Output of a DFT surrogate for known or invented materials

## Ce3MgAlS7 in No. 173, neutral Mg vacancy, Mg-rich growth conditions
ML-r2SCAN results
E_form: 3.86 eV

## Fr3RuF7 in No. 39
ML-r2SCAN results
average electron effective mass: 32 m_e

## K3PoTe3 in No. 198, (100)-oriented surface
ML-r2SCAN+rVV10 results
IP: 4.16 eV

## SrMgSi in I-4, Mg and Sr on each other's sites, charge: 0
ML-r2SCAN results
formation energy of a close antisite pair: 1.53 eV

## a-Al2O3–NbRu interface, interfacial oxygen 7 nm⁻²
ML-r2SCAN results
remark: a learned potential made the glass; this method failed a lab check
effective work function: 4.72 eV

## a-HfO2–CoLu interface
ML-r2SCAN results
remark: a learned potential made the glass
unrelaxed W_sep: 3.38 J/m^2

## AgNiCoO4 in No. 13
ML-r2SCAN results
formation energy per atom: -0.91 eV per atom

## amorphous Sb19Ge11Te63Se7
ML-r2SCAN+rVV10 results
remark: a learned potential made the glass
ΔEf: 0.02 eV per atom

## La2Ca6Pd in C2/m
ML-r2SCAN results
formation energy per atom: -0.15 eV per atom

## Ba2InSbN4 in No. 31, Ba antisite on the In site
ML-HSE06 results
remark: further charges may be stable
acceptor level (0/−1) above Ev: 0.62 eV

## CsPu(NbO4)2 in C2/m
ML-HSE06 results
predicted bandgap energy: 2.91 eV

## SrZnSn(PO4)2 in No. 2
ML-r2SCAN and HSE06 results
static relative permittivity: 10.9

## CaZn3Te4 in I-42d, Ca and Zn on each other's sites, charge: 0
ML-r2SCAN+rVV10 results
formation energy of a close antisite pair: 0.77 eV

## VNi6Zn in No. 123
ML-r2SCAN results
predicted bandgap energy: 0.00 eV

## 68.4HfO2·16.4Al2O3·15.1Ta2O5 glass
ML-r2SCAN+rVV10 results
remark: a learned potential made the glass
volumetric mass density: 7.91 g/cm3

## Ba0.5Pb0.5Hf0.75Ti0.25O3/BiScO3 heterostructure, strained to LaAl0.5Ga0.5O3 (001)
an ML model of a dielectric-dependent hybrid with spin–orbit coupling results
remark: this method failed a lab check
VBO (Ba0.5Pb0.5Hf0.75Ti0.25O3 − BiScO3): -0.24 eV